Surrogate-model predictions

monoclinic zirconium oxide (P2_1/c), migration of the Ga interstitial, monoclinic, q = -1 / ML-estimated r²SCAN / migration barrier 2.14 eV
tetragonal zirconium orthosilicate (I4_1/amd), migration of the Sn interstitial, zircon-type, q = 0 / ML-predicted r²SCAN / migration barrier 0.38 eV
cubic yttrium aluminum garnet (Ia-3d), migration of the Br interstitial, garnet, q = -1 / ML-estimated r²SCAN / migration barrier 1.09 eV
SnO2 (P42/mnm), Ge migration by the interstitial mechanism, rutile, charge +2 / ML-estimated HSE06 / migration barrier 0.72 eV
cubic zinc(II) sulfide (F-43m), migration of the Si interstitial, zinc-blende, q = +2 / ML-HSE06 / migration barrier 0.94 eV
C (Fd-3m), Mo migration by the interstitial mechanism, diamond-cubic, charge +2 / ML-predicted r²SCAN / migration barrier 3.38 eV
BAs (F-43m), O migration by the interstitial mechanism, zinc-blende, charge -2 / estimated r²SCAN / migration barrier 1.74 eV
gold (Au), Au-vacancy-assisted migration of Au-site N / ML-predicted r²SCAN / migration barrier 0.44 eV
cubic aluminum arsenide (F-43m), migration of the Mo interstitial, zinc-blende, q = +2 / surrogate HSE06 / migration barrier 1.45 eV
monoclinic gallia (C2/m), migration of the Pd interstitial, β-phase, q = +1 / ML-estimated r²SCAN / migration barrier 0.29 eV
cubic silicon (Fd-3m), diffusion of the As(Si)-V(Si) complex, diamond-cubic, q = +1 / ML-predicted HSE06 / migration barrier 1.36 eV
cubic zinc(II) selenide (F-43m), migration of the Ga interstitial, zinc-blende, q = +3 / surrogate HSE06 / migration barrier 1.23 eV